Estimated by a model fitted to DFT

{"compound": "monoclinic HfO2", "system": "P–Nb defect pair (P_O–Nb_Hf)", "method": "surrogate DFT-HSE06", "E_bind (energy cost of separating the pair) for Fermi level at the host's own trapped hole's level [eV]": -1.14}